Surrogate-model predictions

Formula; Theory; Remark; W_sep [J m⁻²]
Ru2Si(001) (Pnma)/Sr2Sn(001) (Pnma) junction; ML-predicted r2SCAN+rVV10; this method failed a lab check: work of separation; 1.97
I4/mmm In(101) on Pnma P2O5(100); ML-predicted r2SCAN+rVV10; this method failed a lab check: work of separation; 0.22
FeCo(110) (Pm-3m)/RbGeI3(110) (Pm-3m) junction; ML-predicted r2SCAN+rVV10; this method failed a lab check: work of separation; 1.53
P63/mmc Ti(0001) on Fd-3m LuRh2(100); ML-predicted r2SCAN+rVV10; -; 4.68